Machine-learned estimates follow: all values approximate what the named method would give, and none is a calculation or measurement. Some random noise has been added.

Next is Ge on the Si sublattice at the interface between Mo (bcc) and Si(111) (remark: an idealized interface), where ML-predicted r2SCAN puts the minimum segregation energy (interface minus semiconductor interior, at the most favourable site) at 0.0 eV.
For a single Nb interstitial and one Sc atom in an interstitial position in adjacent positions in the ZnO lattice, the ML-predicted HSE06 pair binding energy (neutral charge states, negative if unbound) is 0.1 eV.
For a complex of a single Sc interstitial and an interstitial Cr atom at nearest-neighbour separation in wurtzite ZnO, the pair stabilization energy (energy saved by combining two neutral defects into a neutral complex) at the ML-predicted HSE06 level of theory is about 1.0 eV.
Q: What is the ML-predicted HSE06 binding energy (separated minus paired, all defects neutral) for one vanadium atom in an interstitial position and S at an interstitial site on neighbouring sites in α-Al2O3? A: 4.9 eV.
Result for a single Sb atom replacing O and a single Mn atom replacing Sr side by side in tetragonal SrTiO3, ML-predicted HSE06 level, neutral complex binding energy: 5.16 eV.
ML-predicted HSE06 pairwise binding energy for Sb substituting for C in the first coordination shell of one Ti atom in place of a host Si atom in SiC (P63mc) (remark: all defects neutral): 0.9 eV.
Within ML-predicted r2SCAN+rVV10, the relaxed separation energy per unit area for a layer of Ba(110) on a substrate of Y-ended aluminium diboride-type YB2(11-21) with 6.7 atoms/nm² of Si sandwiched between them (remark: this method has passed no lab check, and failed one on pairs that react) comes to about 1.6 J/m².
The ML-predicted HSE06 result for the neutral-interstitial binding energy of the Ag_i defect held at the vacancy-centred SV cluster in Si (Fd-3m) is 3.8 eV.
Density functional theory with ML-predicted r2SCAN+rVV10 puts the relaxed work of adhesion for an overlayer of Cu(001) on TiC(110) (rock salt structure) with Si at 5.0 atoms per nm² at the buried interface (remark: this method has passed no lab check, and failed one on pairs that react) at 2.6 J/m².
We report the ML-predicted HSE06 binding energy (energy released when two neutral defects form a neutral pair) for rhombohedral LaAlO3 with substitutional Ga on the La site sitting right next to a vacancy left by a missing O atom as about 1.7 eV.
